{"formula": "tetragonal Ba2CaWO6(001) contacted by cubic LaRu2(100)", "xc": "ML-r2SCAN+rVV10 with HSE06 band edges", "remark": "this method failed a lab check", "n-type Schottky barrier height [eV]": 0.42}
{"formula": "Pm-3n Mo3Ga(100) on F-43m InAs(110)", "xc": "ML-r2SCAN+rVV10 with HSE06 band edges", "remark": "this method failed a lab check", "n-type Schottky barrier height [eV]": -0.32}
{"formula": "Pm-3m TbMg(100) on P42/mnm SnO2(110), fit 2", "xc": "ML-r2SCAN+rVV10 with HSE06 band edges", "remark": "this method failed a lab check; 4f levels left out", "n-type Schottky barrier height [eV]": -0.73}
{"formula": "fergusonite GdNbO4(010) contacted by L12 VIr3(100)", "xc": "ML-r2SCAN+rVV10 with HSE06 band edges", "remark": "this method failed a lab check; 4f levels left out", "n-type Schottky barrier height [eV]": 1.05}
{"formula": "orthorhombic CuSbS2(001) contacted by tetragonal TiAl3(101)", "xc": "ML-r2SCAN+rVV10 with HSE06 band edges", "remark": "this method failed a lab check", "n-type Schottky barrier height [eV]": 0.58}
{"formula": "cubic GeTe(110) contacted by NaTl-type LiGa(110)", "xc": "ML-r2SCAN+rVV10 with HSE06 band edges", "remark": "this method failed a lab check", "n-type Schottky barrier height [eV]": 0.22}
{"formula": "tetragonal AgYTe2(001) contacted by α2-Ti3Al(10-10)", "xc": "ML-r2SCAN+rVV10 with HSE06 band edges", "remark": "this method failed a lab check", "n-type Schottky barrier height [eV]": 0.39}
{"formula": "cubic ZnS(110) contacted by cubic ScSe(100)", "xc": "ML-r2SCAN+rVV10 with HSE06 band edges", "remark": "this method failed a lab check", "n-type Schottky barrier height [eV]": 0.90}
{"formula": "orthorhombic YF3(010) contacted by fcc Cu(110)", "xc": "ML-r2SCAN+rVV10 with HSE06 band edges", "remark": "this method failed a lab check", "n-type Schottky barrier height [eV]": 3.39}
{"formula": "monoclinic Ba2ZnO3(001) contacted by rock-salt NdTe(100)", "xc": "ML-r2SCAN+rVV10 with HSE06 band edges", "remark": "this method failed a lab check; 4f levels left out", "n-type Schottky barrier height [eV]": 0.47}
{"formula": "tetragonal AlGaAs2(100) [zincblende (110)] contacted by B2 ErMg(100)", "xc": "ML-r2SCAN+rVV10 with HSE06 band edges", "remark": "this method failed a lab check; 4f levels left out", "n-type Schottky barrier height [eV]": 0.86}
{"formula": "triclinic Bi4O7(010) contacted by B2 ErMg(110)", "xc": "ML-r2SCAN+rVV10 with HSE06 band edges", "remark": "this method failed a lab check; 4f levels left out", "n-type Schottky barrier height [eV]": 0.19}
{"formula": "cubic In2O3(100) contacted by cubic NbC(100)", "xc": "ML-r2SCAN+rVV10 with HSE06 band edges", "remark": "this method failed a lab check", "n-type Schottky barrier height [eV]": -0.24}
{"formula": "R-3m Sb(0001) on F-43m ZnSe(110)", "xc": "ML-r2SCAN+rVV10 with HSE06 band edges", "remark": "this method failed a lab check", "n-type Schottky barrier height [eV]": 0.83}
{"formula": "orthorhombic Sr2PdO3(001) contacted by monoclinic Hf2Te(001)", "xc": "ML-r2SCAN+rVV10 with HSE06 band edges", "remark": "this method failed a lab check", "n-type Schottky barrier height [eV]": 0.46}
{"formula": "spinel ZnCr2O4(111) contacted by TaN(10-10) (P-6m2), fit 3", "xc": "ML-r2SCAN+rVV10 with HSE06 band edges", "remark": "this method failed a lab check", "n-type Schottky barrier height [eV]": 2.23}
{"formula": "chalcopyrite CuInTe2(110) contacted by tetragonal BaNb4O6(100)", "xc": "ML-r2SCAN+rVV10 with HSE06 band edges", "remark": "this method failed a lab check", "n-type Schottky barrier height [eV]": 0.35}
{"formula": "hexagonal CaIn2P2(10-12) contacted by pyrochlore Bi2Ir2O7(111), fit 4", "xc": "ML-r2SCAN+rVV10 with HSE06 band edges", "remark": "this method failed a lab check", "n-type Schottky barrier height [eV]": 1.13}
{"formula": "rhombohedral B6As(0001) contacted by cubic CoSi(110)", "xc": "ML-r2SCAN+rVV10 with HSE06 band edges", "remark": "this method failed a lab check", "n-type Schottky barrier height [eV]": 1.42}
{"formula": "cubic CaS(100) contacted by cubic Co2MnSi(110)", "xc": "ML-r2SCAN+rVV10 with HSE06 band edges", "remark": "this method failed a lab check", "n-type Schottky barrier height [eV]": 0.83}
{"formula": "orthorhombic ZnSiN2(010) contacted by orthorhombic Cu2GeTe3(010)", "xc": "ML-r2SCAN+rVV10 with HSE06 band edges", "remark": "this method failed a lab check", "n-type Schottky barrier height [eV]": 2.36}
{"formula": "monoclinic Ga4GeO8(001) contacted by tetragonal TaP(101)", "xc": "ML-r2SCAN+rVV10 with HSE06 band edges", "remark": "this method failed a lab check", "n-type Schottky barrier height [eV]": 0.60}
{"formula": "monoclinic Y2SiO5(20-1) contacted by hexagonal C(0001)", "xc": "ML-r2SCAN+rVV10 with HSE06 band edges", "remark": "this method failed a lab check", "n-type Schottky barrier height [eV]": 3.83}
{"formula": "monoclinic LaTaO4(100) contacted by cubic TiIr3(110), fit 2", "xc": "ML-r2SCAN+rVV10 with HSE06 band edges", "remark": "this method failed a lab check", "n-type Schottky barrier height [eV]": 0.84}